These calculated values have been blurred a little, so none is exact

Compound & Space group & Case & Theory & Remark & Result \\
\hline
monoclinic ZrO$_{2}$ & P2$_{1}$/c, monoclinic & pair made of a nitrogen-on-oxygen substitution and a titanium-on-zirconium substitution & approximate HSE06 hybrid DFT & the host may rearrange around N_O(+3) & association energy ($\mathrm{N_{O}}^{•••}$ + $\mathrm{Ti_{Zr}}^{×}$ ⇌ ($\mathrm{N_{O}}$–$\mathrm{Ti_{Zr}}$)$^{•••}$, > 0 is attractive) 1.68 eV \\
rutile SnO2 & P42/mnm & vacancy of O next to interstitial H & approximate HSE06 hybrid DFT & - & association energy ($\mathrm{V_{O}}^{••}$ + $\mathrm{H_{i}}^{•}$ ⇌ ($\mathrm{V_{O}}$–$\mathrm{H_{i}}$)$^{•••}$, > 0 is attractive) -0.55 eV \\